Machine-learning estimates, not calculations

F-43m ZnSe(111)A on P63/mmc SrAgP(10-10) by ML-predicted r²SCAN+rVV10 → work of separation 0.7 J m⁻²
P42/mnm CoGa3(100) on P-3m1 Ta2C(0001) by ML-predicted r²SCAN+rVV10 → work of separation 4 J m⁻²
RuAl (110) on Ta2C (01−11) by ML-predicted r²SCAN+rVV10 (remark: this method has passed no lab check, and failed one on pairs that react) → work of separation 4.3 J m⁻²
hexagonal MoN (10-10) on top of tetragonal Cu2CdSnS4 (001) by ML-predicted r²SCAN+rVV10 (remark: this method failed a lab check: work of separation) → work of separation 1.3 J m⁻²
delafossite PtCoO2 (01-12) on top of α-Pt2Si (112) by ML-predicted r²SCAN+rVV10 → work of separation 2 J m⁻²
cubic Li3Sb (110) on top of tetragonal Sr4P2O (001) by ML-predicted r²SCAN+rVV10 → work of separation 0.7 J m⁻²
cubic LaRu2 (111) on top of tetragonal FePt (101) by ML-predicted r²SCAN+rVV10 → work of separation 3 J m⁻²
Pnma Ir2Si(001) on I4/mcm Zr2Si(101) by ML-predicted r²SCAN+rVV10 → work of separation 4.7 J m⁻²